K2InCr2HfTe8 in C2/m, (100) surface by an ML model of the study of adsorption in HSE06 (starting from r2SCAN's structures) => adsorption energy of F by HSE06 -0.02 eV
Mo₃AgH in C2/c, monoclinic, neutral vacant H site (VH), hydrogen-rich environment by ML-r2SCAN => formation energy 1.32 eV
non-crystalline TeS (atomic ratio Te:S = 85:15) by ML-r2SCAN+D3 (remark: a learned potential made the glass) => predicted gap without tail states 0.86 eV
Sc₃TaRu₄(100) slab in Im3̄m, cubic by ML-r2SCAN => work function 3.29 eV
Na4Mg3Cl10 in Cmce by ML-HSE06 => predicted band gap 6.42 eV
tetragonal Bi₂OS₂(001) on hexagonal silicon nitride (101̄0) by ML-r2SCAN+rVV10 with HSE06 band edges => valence offset (film less substrate) 0.73 eV
non-crystalline AsSbSe (atomic ratio As:Sb:Se = 25:18:57) by ML-r2SCAN+rVV10 (remark: a learned potential made the glass) => formation energy -0.09 eV/atom
hexagonal BaAgSb(101̄0) on monoclinic tantalum oxynitride (111̄) by ML-r2SCAN+rVV10 with HSE06 band edges => valence offset (film less substrate) 3.22 eV
Cs₆BaTi₂NbO₁₇ in P2, monoclinic, neutral vacant O site (VO), oxygen-rich environment by ML-r2SCAN => formation energy -0.37 eV
Re in Pd at 900 K by ML-r2SCAN => free energy of segregation to grain boundaries -0.16 eV
NiZrO₃ in Pnma, orthorhombic by ML-HSE06 => predicted band gap 4.47 eV
amorphous BeO on monolayer MoTe2 by ML-r2SCAN with hybrid band edges (remark: a learned potential made the glass; this method failed a lab check) => electron barrier 3.49 eV
Ge₃O₄ in Pbam, orthorhombic by ML-PBEsol => bulk modulus 66 GPa
rhodium(111)/tantalum carbide (001) by ML-r2SCAN+rVV10 (remark: this method failed a lab check) => work of separation 3.87 J/m²
niobium monosulfide/boron arsenide (001) metal-semiconductor junction by ML-r2SCAN with HSE06 band edges (remark: this method failed a lab check) => electron barrier 1.31 eV
BaCaPd2O6 in P-1 by ML-r2SCANh => static dielectric constant 12.4
SrAu2Sn4 in Cmmm by ML-r2SCAN+rVV10 => bulk modulus 60 GPa
AlCo/hafnium silicate gate stack by ML-r2SCAN (remark: a learned potential made the glass; this method failed a lab check) => effective work function 4.08 eV
tetragonal Ba₄Sb₂O(001) on cuprite cuprous oxide (111) by ML-r2SCAN+rVV10 with HSE06 band edges => valence offset (film less substrate) 0.88 eV
Sr₅Cr₂N₇ in R3m, rhombohedral by ML-HSE06 => predicted band gap 1.74 eV
Th6Ga3CoIr5Pt3 in P-6m2 by ML-r2SCAN => plasma frequency 2.70 eV
C₄H₁₂Cl₄FeN in Pma2, orthorhombic by ML-r2SCAN and r2SCAN+rVV10 => electronic permittivity 2.80
CdMnS₂(110) slab in Pna2₁, orthorhombic by ML-r2SCAN => ionization potential 5.98 eV
CaAg₃Ta₁₁O₃₀ in R3, rhombohedral by ML-r2SCAN+rVV10 => formation energy -2.90 eV/atom